Surrogate-model predictions for real and hypothetical materials

[ML-r2SCAN+rVV10] Sb [R-3m], dilute Al solute: heat of solution from its element = 0.34 eV
[ML-HSE] AlCu3O6 [R-3]: predicted band gap = 1.79 eV
[ML-r2SCAN+rVV10 with HSE06 band edges] Zn₂OS [R3m, rhombohedral], Cr substituting for Zn (Cr_Zn) (remark: further charges may be stable): transition level above valence band (+1/0) = 1.47 eV
[ML-r2SCAN+rVV10] RhNbMgF₁₀ [Cm, monoclinic]: predicted band gap = 1.91 eV
[ML-HSE06 + spin-orbit coupling] In₀.₈₁₂₅Ga₀.₁₈₇₅P–In₀.₁₂₅Al₀.₈₇₅P heterointerface, pseudomorphic on In₀.₅₆₂₅Al₀.₄₃₇₅P(001) (remark: this method failed a lab check): electron barrier from the first layer into the second = -0.04 eV
[ML-r2SCAN and r2SCAN+rVV10] Zn₃Te₂Cl₂ [I2₁3, cubic]: electronic permittivity = 5.05
[ML-HSE] melt-quenched amorphous Te₅₂As₃₉Si₉ (remark: a learned potential made the glass): predicted gap without tail states = 1.47 eV
[ML-r2SCAN+rVV10] KYCd2Te4 [P-3m1]: hole mass = 0.59 m_e
[ML-HSE06 on a learned potential's paths] ZnHgTe2 [R3m], Zn migration by the interstitial mechanism, charge: 2, path: the easiest: migration barrier = 0.63 eV
[ML-r²SCAN] Sn₂Ir₄MgY [R3̄m, rhombohedral]: formation energy = -0.46 eV/atom
[ML-r2SCAN+rVV10 with HSE06 band edges] cubic ZnSe(110) grown on cubic Cu₃NbSe₄(100): valence offset (film less substrate) = -0.69 eV
[ML-r²SCAN] ZnPtCa [P6̄2m, hexagonal]: formation energy = -0.82 eV/atom